Estimated by a model fitted to DFT

At the estimated HSE06 level, the fluorine–fluorine complex (F_{Se}–F_{Se}) in ZnSe (remark: shallow levels aren't counted) shows a (0/2+) level relative to the valence band maximum of 1.81 eV.
According to ML-predicted HSE06, the indium–tin complex (In_{Ga}–Sn_{Ga}) in GaP has a complex binding energy (EF at the VBM, energy cost of separating the pair) of 0 eV.
According to ML-estimated HSE06, Ca on Ga's site next to a vacancy of O in beta-Ga2O3 [C2/m] has a complex binding energy (Ca_{Ga}⁻ + Va_{O}⁰ → (Ca_{Ga}–Va_{O})⁻, energy cost of separating the pair) of 0.31 eV.
At the ML-predicted r2SCAN level, Ar_{i} migration in ZnO (net charge 0) shows a migration barrier of 0.72 eV.
At the estimated HSE06 level, Br on O's site next to Sr on Al's site in alpha-Al2O3 [R-3c] (remark: shallow levels aren't counted) shows a (+/2+) level's depth below the conduction band minimum of 7.48 eV.
According to ML-HSE06, the nitrogen–oxygen complex (N_{O}–O_{i}) in ordered Hf0.5Zr0.5O2 [No. 7] (ordered mixed crystal) (remark: shallow levels aren't counted) has a (3+/5+) level relative to the valence band maximum of 1.03 eV.
According to ML-predicted HSE06, the gallium–strontium complex (Ga_{Sc}–Sr_{Sc}) in cubic Sc2O3 [No. 206] (remark: shallow levels aren't counted) has a (3−/−) level relative to the valence band maximum of 5.59 eV.
At the estimated HSE06 level, the fluorine–rhenium complex (F_{O}–Re_{Hf}) in ferroelectric orthorhombic HfO2 (remark: shallow levels aren't counted) shows a (2−/−) level relative to the valence band maximum of 4.98 eV.